{"formula": "Pm-3m SrTiO3(100) on Pnma SnSe(100)", "xc": "ML-r²SCAN+rVV10 with HSE06 band edges", "valence band offset of SrTiO3 with respect to SnSe [eV]": -2.4}